- Pnma Ni2Si(101) on Fm-3m PbPo(100): ML-r2SCAN+rVV10 interface dipole barrier 0.82 eV